At the ML-r2SCAN with HSE06's shift level, amorphous Ba26Sr13.7Ta5.9O54.4 (remark: a learned potential made the glass; this method failed a lab check) shows an estimated Tauc gap of 4.04 eV.

At the ML-r2SCAN meta-GGA level, Ba6Y2W3O18 (R-3m) shows an electronic permittivity of 4.35.

At the ML-HSE06+SOC level, MgS0.375Se0.5625Te0.0625/Zn0.125Mg0.875Se on ZnTe(001) (remark: this method failed a lab check) shows an electron barrier from the first layer into the second of -0.13 eV.

At the ML-r2SCAN with hybrid band edges level, a-Zr0.7Ba0.3O1.7/GaN (remark: a learned potential made the glass; this method failed a lab check) shows an electron barrier of 1.76 eV.

At the ML-r2SCAN+rVV10 level, 2L-Mo2SbCl2 (remark: this method failed a lab check) shows a work of separation of 0.290 J/m².

According to ML-r2SCAN+rVV10, PbLa2S4 (I-42d) has an electron effective mass of 0.77 electron masses.

At the ML-DFT (PBEsol) level, BaSi6 (110) (Cmcm) shows a surface energy of 0.69 J/m².

At the ML-r2SCAN+rVV10 with HSE06 band edges level, R-3m MoB2(01-12) on Fm-3m SrSe(100) (remark: this method failed a lab check) shows an electron barrier of 0.90 eV.

At the ML-r2SCAN meta-GGA level, Sc6WN8 (F-43m) shows an electronic permittivity by r2SCAN of 8.4.

According to ML-r2SCAN with HSE06's shift, amorphous Cu39Lu31W30 oxide (remark: a learned potential made the glass; this method failed a lab check) has an estimated Tauc gap of 3.95 eV.

According to ML-r2SCAN meta-GGA, Rb2BaSrTa2Sn2O12 (R3c) has an electronic permittivity by r2SCAN of 4.26.

According to ML-r2SCAN meta-GGA, Hf3Sc4Ga2Te2O21 (P-1) has an estimated band gap of 3.76 eV.

At the ML-r2SCAN meta-GGA level, BeY in contact with a-ZrO2 (remark: a learned potential made the glass) shows a unrelaxed work of separation of 4.14 J/m².

At the ML-r2SCAN+rVV10 level, Ge11Se20F4 (P-4) shows a bulk modulus of 18.8 GPa.

At the ML-r2SCAN+rVV10 level, amorphous As42Ga17S30Se11 (remark: a learned potential made the glass) shows a Young's modulus of 28.2 GPa.

At the ML-r2SCAN+U and HSE06 level, MnAs2O6 (C2/c) shows an electronic permittivity of 3.00.

According to an ML model of a dielectric-dependent hybrid+SOC, β-Al1.25In0.5Ga0.25O3/β-In0.25Ga1.75O3 on β-Al1.25In0.25Ga0.5O3(−201) (remark: this method failed a lab check) has a hole barrier from the first layer into the second of -0.04 eV.

According to ML-r2SCAN+rVV10, Na3ScBi2Te3Se3 (C2/m) has an electron effective mass of 0.62 electron masses.

According to ML-DFT (PBEsol), a neutral O vacancy in Li6Zn6As5SbO24 (P1) (O-rich) has a formation energy of 1.94 eV.

At the ML-r2SCAN+U+rVV10 level, Rb6Mn2HfO2F10 (I4/mmm) shows a formation energy of -3.09 eV per atom.

At the ML model of a learned potential level, amorphous Te–Ta–O–N (23.3 at.% Te, 9.5 at.% Ta, 60.4 at.% O and 6.7 at.% N) shows a density of 5.27 g/cm³.

At the ML-r2SCAN+rVV10 with HSE06 band edges level, ZrS2(0001) (P-3m1) covered by ScPtSb(110) (F-43m) shows a valence offset (film less substrate) of 1.55 eV.

At the ML-PBEsol+SOC level, Te8Mo2Pt3 (P4/mmm) shows a phonon-limited resistivity at 300 K of 94 μΩ cm.

At the ML-r2SCAN meta-GGA level, SrV2As2 (112) (I4/mmm) shows a work function of 3.67 eV.

According to ML-HSE06+SOC, InP0.875Sb0.125/CdS (substrate: InP(001)) (remark: this method failed a lab check) has an electron barrier from the first layer into the second of -0.12 eV.

At the ML model of the study of adsorption in HSE06+D4 (starting from r2SCAN's structures) level, Ti3Se3As (112) (P4/mmm) shows an adsorption energy of F by HSE06+D4 of -1.78 eV.

At the ML-HSE06+SOC level, Si0.6875Ge0.28125Sn0.03125/Si0.46875Ge0.53125 (substrate: Si(001)) (remark: this method failed a lab check) shows a hole barrier from the first layer into the second of -0.14 eV.

At the ML-r2SCAN+rVV10 level, GdTl3VS5 (Pnma) (at 300 K) shows an isotopically pure lattice thermal conductivity of 0.53 W/(m K).

According to ML-r2SCAN meta-GGA, TiNbS2 (Fm-3m) has a phonon-limited resistivity at 300 K of 54 μΩ cm.

According to ML-r2SCAN meta-GGA, Ti2PtC (P63/mmc) has a plasma frequency of 4.15 eV.

According to ML-r2SCAN+rVV10, Al3In3Te6As2 (P1) (remark: without LO-TO splitting) has a highest zone-center phonon of 365 cm⁻¹.

At the ML-r2SCAN meta-GGA level, the TiSi2/c-BN(110) metal-semiconductor junction shows an interface energy of 3.24 J/m².